Estimated by a model fitted to DFT

* monoclinic HfO2, Mg replacing a Hf atom next to a Be_i interstitial: ML-predicted HSE06 charge-conserving binding energy for Mg_Hf(-2) + Be_i(+2) → Mg_Hf–Be_i(0) 1.91 eV
* 4H-SiC (P63mc), nearest-neighbor pair of a Cl_C substitution and Cl on the C site: surrogate HSE06 (remark: shallow levels aren't counted) thermodynamic +4/+3 level above the valence band 1.36 eV
* α-Al2O3 (R-3c), nearest-neighbor pair of a V_Al vacancy and Re in place of one Al atom: estimated HSE06 (remark: shallow levels aren't counted) transition level above valence band (-2/-3) 6.01 eV
* monoclinic ZrO2, W on Zr's site next to interstitial N: ML-HSE06 (remark: shallow levels aren't counted) -1/-2 charge-state transition energy above the VBM 4.22 eV